Predictions of a model fitted to DFT for real and hypothetical materials (not calculations)

* Hf15SiO32 (I-42m): ML-hybrid DFT (HSE06) estimated band gap 6.19 eV
* CaLa3LuSi3O13 (P21): ML-DFT (r2SCAN) estimated band gap 5.21 eV
* La6O8Se (R-3): ML-hybrid DFT (HSE06) estimated band gap 4.25 eV
* SrAl4Sb2O12 (I4/m): ML-DFT (r2SCAN) mean linear thermal expansion at 300 K 5.7 ppm/K
* TlHf6N9 (P-31m): ML-hybrid DFT (HSE06) estimated band gap 2.10 eV
* BaGaC3 (P6/mmm): ML-DFT (r2SCAN) (remark: without LO-TO splitting) highest zone-center phonon frequency 1468 cm⁻¹
* Zn4Cd7Co21 (P6/m): ML-DFT (r2SCAN) shear modulus 45.5 GPa
* SrCuSbOS2 (P21/m), O-site F: ML-r²SCAN with HSE06 band edges (remark: further charges may be stable) transition level above valence band (+1/0) 1.39 eV
* Cs3Mo2O8 (P1): ML-r²SCAN+U formation energy -2.07 eV per atom
* InNi2Te2S2 (Imm2), neutral S vacancy, S-rich: ML-DFT (r2SCAN) formation energy 1.72 eV
* amorphous (SiO2)0.851(Ga2O3)0.098(P2O5)0.052: ML-r²SCAN+rVV10 (remark: a learned potential made the glass) formation energy -2.74 eV/atom
* SrAu2GaGe (P4/nmm): ML-DFT (r2SCAN) shear modulus 27.8 GPa
* Cu24AsSe6O5 (P1): ML-DFT (PBEsol) estimated band gap 0.00 eV
* GaAs (P63mc), As-site C: ML-r²SCAN with HSE06 band edges (remark: further charges may be stable) transition level above valence band (0/-1) 0.03 eV
* HfZnGa11As13(011) slab (P1): ML-r²SCAN+rVV10 ionization potential 5.23 eV
* Al5P3Se3 (Pmm2): ML-DFT (r2SCAN) electronic permittivity 6.35
* amorphous (Al2O3)0.477(B2O3)0.271(Na2O)0.121(ZrO2)0.131: ML-r²SCAN+rVV10 (remark: a learned potential made the glass) formation energy -2.96 eV/atom
* BeScHfSbSe6 (Pc): ML-HSEsol estimated band gap 1.60 eV
* junction between KTaxNb1−xO3 (x = 0.25) and BiYO3 on PbHf0.75Sn0.25O3(001): an ML model of a dielectric-dependent hybrid + spin-orbit coupling (remark: this method failed a lab check) hole barrier from the first layer into the second -0.67 eV
* Pd2AuRh2 (Cmmm): ML-DFT (r2SCAN) plasma frequency 5.87 eV
* Ti3Au4Sn4 (I-42m): ML-hybrid DFT (HSE06) estimated band gap 0.74 eV
* junction between PbZrxSn1−xO3 (x = 0.25) and BaxPb1−xHfO3 (x = 0.5) on SrHfO3(001): an ML model of a dielectric-dependent hybrid + spin-orbit coupling (remark: this method failed a lab check) electron barrier from the first layer into the second 0.79 eV
* YGeTe bilayer: ML-r²SCAN+rVV10 (remark: this method failed a lab check) work of separation 0.368 J/m²
* KNa2InBr6 (R3): ML-r²SCAN+rVV10 mean electron effective mass 0.84 electron masses
* BaCa3Ga2 (P6/mmm): ML-DFT (r2SCAN) estimated band gap 0.00 eV
* SrClF (P4/nmm), F-site O: ML-hybrid DFT (HSE06) (remark: further charges may be stable) transition level above valence band (0/-1) 2.58 eV
* La3Pd2Rh2 (P3m1), neutral Pd vacancy, under palladium-rich conditions: ML-DFT (r2SCAN) formation energy 1.27 eV
* P6/mmm VB2(10-11) on P4/nmm WO3(001): ML-r²SCAN+rVV10 (remark: this method failed a lab check) work of separation 0.98 J/m²
* LaRh3S6 (C2/m): ML-DFT (r2SCAN) estimated band gap 1.08 eV
* Ba2Ir3CuSb4 (P-4m2): ML-DFT (r2SCAN) estimated band gap 0.00 eV
* Li3Ti4NiPt3In3Pb (Cm): ML-hybrid DFT (HSE06) estimated band gap 1.04 eV
* Ti3SiC4S4O8 (C2/m): ML-r²SCAN+U (remark: without LO-TO splitting) highest zone-center phonon frequency 1909 cm⁻¹